Estimates, from a fitted model

Columns: ML-estimated bulk modulus [GPa]; ML-estimated shear modulus G [GPa]
ZrCu<sub>4</sub>Pt 180 69
TbSb2 63 32.1
La<sub>2</sub>Mn<sub>2</sub>O<sub>7</sub> 160 80
Mn3Pd5 140 59
Mg<sub>3</sub>Al<sub>6</sub>Te<sub>8</sub>S<sub>4</sub> 37 18.8
TbNbO<sub>3</sub> 180 84
CaV6Ni10Ge2O30 140 64
AlHF<sub>2</sub> (space group Pmn2<sub>1</sub>, No. 31) 43 56